A fitted model's guesses for possibly hypothetical materials.

| Formula | Space group | Theory | Ordinary-ray index of refraction at a wavelength of 589 nm |
|---|---|---|---|
| BaCr2PbS6 | R3 | ML-r²SCAN shifted to the HSE06 gap | 3.6 |